Every entry in this file is a machine-learned estimate of what the listed functional would return, not a calculated or measured result. Some random noise has been added.

Within the estimated r2SCAN+rVV10 approximation, the work of separation after relaxation for an interface holding a sheet density of 8.8e14 H atoms per cm² between Ag(111) and N-ended ε-Fe2N-type Ta2N(11-21) (remark: this method has passed no lab check, and failed one on pairs that react) takes the value 1.17 J/m².
Question: For Sc at an interstitial site in the interfacial region of ScPt/Si(111) (remark: an idealized interface), what is the dopant segregation energy (best interface site relative to the semiconductor interior, negative if the interface is preferred) in estimated r2SCAN? Answer: -2.7 eV.
The binding energy (energy released when two neutral defects form a neutral pair) for an extra Cr atom on the monolayer and La substituting for Mo side by side in monolayer MoS2, according to estimated HSE06, is about 2.3 eV.
Modelling a pair of adjacent defects in bixbyite In2O3 comprising one W atom in place of a host In atom and an interstitial Ru atom with estimated HSE06, one finds that the binding energy (drop in energy from two distant neutral defects to one neutral pair) is -0.4 eV.
This section concerns the GeV complex in Si after capturing one Cr atom in an interstitial position, whose interstitial detachment energy (cost of moving the added interstitial far from the cluster, all species neutral) in estimated HSE06 is about 3.1 eV.
Question: For Al on the Ge sublattice paired with the Se-on-Si substitution at nearest-neighbour distance in SiGe, what is the neutral complex binding energy in estimated HSE06? Answer: about 2.28 eV.
Modelling N at a site normally held by Si in the interfacial region of amorphous Dy2O3/SiGe(001) (remark: an idealized interface; a learned potential made the glass) with estimated r2SCAN, one finds that the interfacial dopant segregation energy is -2.4 eV.
We report the estimated r2SCAN best-site segregation energy (interface minus semiconductor interior) for the ScGa3/Si(110) interface with an interstitial Nb atom (remark: an idealized interface) as -1.6 eV.
Going by estimated HSE06, the interstitial trapping energy for a single Ru interstitial added to the vacancy-centred PV cluster in germanium (remark: all defects neutral) should be about 4.32 eV.
Density functional theory with estimated HSE06 puts the pairwise binding energy for the first-neighbour pair formed by a single Ga vacancy and Ti occupying one Ga site in GaAs (F-43m) (remark: all defects neutral) at about 1.7 eV.
Estimated HSE06 puts the association energy (energy released on pairing, with all species neutral) for the Nb_i defect in the first coordination shell of Cl substituting for Te in ZnTe (F-43m) at 0.8 eV.
We consider one Zr atom in an interstitial position at the plane of contact between Co and Ge(110) (remark: an idealized interface), for which the estimated r2SCAN interfacial segregation energy is -3.12 eV.
Q: What is the estimated r2SCAN dopant segregation energy (positive if the dopant prefers the semiconductor interior to every interface site) for one Te atom in place of a host Si atom placed at the Pt2Sn3-on-Si(001) interface (remark: an idealized interface)? A: about -2.20 eV.
In estimated r2SCAN, the dopant segregation energy associated with substitutional C on the Si site where Pt2Sn3 meets Si(001) (remark: an idealized interface) is about -0.7 eV.
The estimated r2SCAN data give the relaxed separation energy per unit area for the Pb(001)/C40-type TaSi2(10-11) junction incorporating 12.6 B atoms per square nanometre (remark: not checked against measurements) as 0.7 J/m².
Estimated segregation energy (final minus initial energy as the dopant leaves the semiconductor interior for the best interface site) for substitutional Se located at the SiGe(001)/NiSi2 boundary (remark: an idealized interface) (estimated r2SCAN): -1.5 eV.
In the estimated HSE06 description of the nearest-neighbour configuration of a single Co atom replacing Ga and a vacancy on the Ga sublattice in GaAs, the pair binding energy (neutral charge states, negative if unbound) is 0.3 eV.
Based on estimated r2SCAN, the segregation energy (minimum dopant energy over interface sites minus its energy within the semiconductor) for the K/Si(001) heterointerface hosting the Ti interstitial (remark: an idealized interface) is estimated at -0.36 eV.
